Approximate values from a learned model for materials that may not exist

We ran ML-r2SCAN on the Pb$_{8}$Zn(BO$_{3}$)$_{6}$(0001) surface [R$\bar{3}$] (from the bulk band edges) and found that its ionisation energy is 5.36 eV. We ran ML-r2SCAN on the YZnSn$_{2}$(001) surface [I$\bar{4}$2m] and found that its surface energy γ is 0.84 J/m2. When Pm-3m ScF3(110) on Fd-3m MgAl2O4(100) is calculated with ML-r2SCAN+rVV10 with HSE06 band edges, the VBO (ScF$_{3}$ − MgAl$_{2}$O$_{4}$) is -2.27 eV. When TaPd$_{4}$Ag [F$\bar{4}$3m] is calculated with ML-r2SCAN, the plasma frequency is 3.68 eV.